CaY2F8 (C2/m) was studied in ML-r2SCAN0, where its static k value equals 8.8.

Within ML-DFT-r2SCAN, the (11-20) surface of HoNb14Ga2B4 (P312) is found to have a workfunction of 3.63 eV.

Within ML-DFT-r2SCAN, Sr3CaRh (C2/m) is found to have a shear modulus of 9.9 GPa.

the ZrGeC2(11-20) surface (P3m1) was studied in ML-DFT-r2SCAN, where its surface formation energy equals 1.78 J/m^2.

Within ML-DFT-r2SCAN, Si36B2C33O (P31m) is found to have a ΔHf of -0.28 eV per atom.

Within ML-r2SCAN+rVV10, TbAs3Se6 (P2_1/m) (at 300 K) is found to have an isotope-pure lattice thermal conductivity (LTC) of 1.17 W m⁻¹ K⁻¹.

P4/mmm MnPt(001) on Fm-3m RbCl(100) was studied in ML-r2SCAN+rVV10 with HSE06 band edges (remark: this method failed a lab check), where its Schottky barrier to the conduction band equals 2.36 eV.

hexagonal WC(10-10)/rhombohedral BaSiF6(11-20) was studied in ML-r2SCAN+rVV10 with HSE06 band edges (remark: this method failed a lab check), where its Schottky barrier to the conduction band equals 5.22 eV.

Within ML-r2SCAN+rVV10 with HSE06 band edges, the cubic LiCl(100)/orthorhombic Te2SO7(010) heterojunction is found to have a valence band discontinuity ΔEv (positive if higher in LiCl) of 1.99 eV.

Within ML-DFT-r2SCAN, SrCa6Mg6 (Immm) (remark: without LO-TO splitting) is found to have a highest Γ-point phonon frequency of 236 cm-1.

N on O's site in GeO2 (Pbcn) was studied in ML-DD-RSH-CAM (remark: further charges may be stable), where its charge-state transition level (0/-) referenced to the VBM equals 3.94 eV.

The (100) surface of Bi2Te2S (Ama2) was studied in ML-r2SCAN+rVV10, where its VBM depth below vacuum equals 5.41 eV.

A neutral sulfur monovacancy in Ag2Sc2Te3S (C2) (S-rich) was studied in ML-DFT-r2SCAN, where its formation enthalpy equals 3.40 eV.

BeHgZn2Se4 (I-4) was studied in ML-DFT-r2SCAN, where its shear modulus equals 29.1 GPa.

InSc3Zn4 (Immm) was studied in ML-DFT-r2SCAN, where its ħω_p equals 3.65 eV.

Within ML-r2SCAN+rVV10, Mn3GeSeSO6 (P-1) (remark: without LO-TO splitting) is found to have a highest Γ-point phonon frequency of 815 cm-1.

Li23Bi9O24 (Cm) was studied in ML-r2SCAN+rVV10, where its predicted band gap Eg equals 0.90 eV.

A neutral Mo vacancy in Mo2As (P4/nmm) (Mo-rich) was studied in ML-DFT-r2SCAN, where its formation enthalpy equals 0.54 eV.

amorphous silicon lanthanum titanium oxynitride (La/(Si+La+Ti) = 0.3, Ti/(Si+La+Ti) = 0.1, N/(N+O) = 0.2) was studied in an ML model of a learned potential, where its density ρ equals 3.96 g/cm3.

Sr2RhNbSn4 (Amm2) was studied in ML-DFT-r2SCAN, where its ħω_p equals 2.81 eV.

amorphous aluminum boron oxynitride (B/(Al+B) = 0.06, N/(N+O) = 0.7) was studied in ML-r2SCAN with HSE06's shift (remark: a learned potential made the glass; this method failed a lab check), where its predicted band gap energy by the Tauc method equals 4.05 eV.

the stannite Cu2CdGeTe4(110)/cubic CuBr(110) heterojunction was studied in ML-r2SCAN+rVV10 with HSE06 band edges, where its valence band discontinuity ΔEv (positive if higher in Cu2CdGeTe4) equals 0.46 eV.

Na vacancy in Na2ScIO6 (R3) was studied in ML-DFT-HSE06 (remark: further charges may be stable), where its charge-state transition level (+/0) referenced to the VBM equals 0.51 eV.

The (11-1) surface of K2RbNb2AlO8 (C2) was studied in ML-DFT-r2SCAN, where its VBM depth below vacuum equals 5.36 eV.